CuCdZn₂S₄ (space group I4̄2m) by ML-DFT (r2SCAN) => shear modulus of elasticity 22.7 GPa